Source of all values: a machine-learned model estimating the named method's output, not calculations or measurements. Some random noise has been added.

This section concerns the Ge_Hf substitutional defect adjacent to F substituting for O in HfZrO4, whose association energy (energy released on pairing, with all species neutral) in ML-HSE06 is 1.0 eV.
ML-HSE06 predicts the defect-pair binding energy (all species neutral, positive for attraction) for one Bi atom in place of a host N atom and interstitial Hf on neighbouring sites in AlN to be 0.4 eV.
In ML-HSE06, the neutral complex binding energy associated with an adsorbed Al atom as a nearest neighbour of Mg substituting for W in monolayer WSe2 is 2.5 eV.
The ML-HSE06 pair binding strength (energy by which the neutral pair lies below its separate neutral constituents) for a complex of the Ag_La substitutional defect and the Hf interstitial at nearest-neighbour separation in hexagonal La2O3 is 6.5 eV.
Estimated neutral-state binding energy for the Bi-on-S substitution directly beside the O_S substitutional defect in WS2 (P63/mmc) (ML-HSE06): 0.1 eV.
Turning to Si substituting for Se and a single Ru adatom side by side in monolayer MoSe2, the ML-HSE06 neutral-state binding energy amounts to 2.1 eV.
This section concerns the nearest-neighbour pair of the Ag interstitial and a vacancy on the O sublattice in SnO, whose pair binding energy (energy of the isolated neutral defects minus that of the neutral pair) in ML-HSE06 is about 0.6 eV.
For Cu at an interstitial site and an extra O atom between lattice sites on neighbouring sites in cubic BN, the pairing energy (isolated neutral defects minus neutral pair, positive if bound) at the ML-HSE06 level of theory is 3.4 eV.
For the neutral complex binding energy of an extra Co atom between lattice sites immediately neighbouring the C_i defect in bulk 2H-WS2, ML-HSE06 yields about 0.1 eV.
The ML-HSE06 functional places the neutral binding energy (referenced to the two isolated neutral defects, positive if pairing is favoured) for crystalline InGaZnO4, with Ga and Zn ordered in rows containing Bi substituting for O and Pt at an interstitial site as nearest neighbours at about 2.14 eV.
The ML-HSE06 functional places the pair binding energy (neutral charge states, negative if unbound) for a single O vacancy and substitutional Hf on the N site in adjacent positions in the orthorhombic Si2N2O lattice at 2.8 eV.
Within the ML-HSE06 approximation, the pair binding energy for the F-on-C substitution next to a single Fe interstitial in 3C-SiC (remark: all defects neutral) takes the value about 3.70 eV.
The ML-HSE06 functional places the pair binding energy (energy of the isolated neutral defects minus that of the neutral pair) for one Cl atom in an interstitial position with substitutional Si on the In site as its nearest neighbour in InP (F-43m) at 0.8 eV.
Turning to substitutional Sc on the Al site as a nearest neighbour of the C interstitial in LaAlO3 (R-3c) (remark: all defects neutral), the ML-HSE06 pairwise binding energy amounts to 0.6 eV.
For reference, the ML-HSE06 neutral complex binding energy for the centre in zinc-blende GaAs resulting from the capture of interstitial Ta by an empty Ga lattice site is 4.1 eV.
Within ML-HSE06, the binding energy (cost of moving the two defects far apart, all species neutral) for a single C atom replacing Mo paired with a single W adatom at nearest-neighbour distance in monolayer MoTe2 comes to 3.4 eV.
With ML-HSE06, the pair binding energy (neutral charge states, negative if unbound) for bulk 2H-WS2 containing P occupying one W site and the V_W defect as nearest neighbours is 0.6 eV.
With exchange and correlation described by ML-HSE06, the pair dissociation energy (energy needed to split the neutral pair into isolated neutral defects) for interstitial F as a nearest neighbour of the W interstitial in ZnTe (F-43m) is 1.4 eV.
